Estimates for ideal, clean interfaces

P63/mmc Cr2AlC(0001) on Fddd TiSi2(001) was studied in surrogate r2SCAN+rVV10, where its interface separation energy equals 5.4 J m-2.
hexagonal La10Si8O3(10-10) on an orthorhombic OsAs2(010) substrate was studied in surrogate r2SCAN+rVV10 (remark: this method failed a lab check: work of separation), where its interface separation energy equals 2 J m-2.
Within surrogate r2SCAN+rVV10, monoclinic Ba2ZnO3(010) on a rhombohedral GeTe(11-20) substrate is found to have an interface separation energy of 0.5 J m-2.
cubic YbHg(100) on an orthorhombic LaRh(010) substrate was studied in surrogate r2SCAN+rVV10, where its interface separation energy equals 1.7 J m-2.